Predictions of a model fitted to DFT for real and hypothetical materials (not first-principles results):

Co1 Ga1 Ni1 in Imma, orthorhombic by ML-r²SCAN -> ε2 at 633 nm 19
B1 Cu1 Ir2 in Cmcm, orthorhombic by ML-r²SCAN -> ε2 at 633 nm 20
Ni2 Pd1 Yb1 in Immm, orthorhombic by ML-r²SCAN -> ε2 at 633 nm 21
In2 Se1 Y6 in Amm2, orthorhombic by ML-r²SCAN -> ε2 at 633 nm 16
ZrSbAs in P2/m by ML-r²SCAN -> ε2 at 633 nm 23
La6 Mg1 Sc1 in P4/mmm, tetragonal by ML-r²SCAN -> ε2 at 633 nm 21
Ir2 Rh1 Zn1 in P4/mmm, tetragonal by ML-r²SCAN -> ε2 at 633 nm 30
Sn2 Zn1 Zr6 in C2/m, monoclinic by ML-r²SCAN -> ε2 at 633 nm 20
Cu4 F1 Ga6 Pd13 in P4/mmm, tetragonal by ML-r²SCAN -> ε2 at 633 nm 19
Nb1 Rh12 Zn3 in P4/mmm, tetragonal by ML-r²SCAN -> ε2 at 633 nm 31
Al1 As1 Ga1 Pd2 in I-4m2, tetragonal by ML-r²SCAN -> ε2 at 633 nm 17
AlGaCu2Pt3 in R3m by ML-r²SCAN -> ε2 at 633 nm 16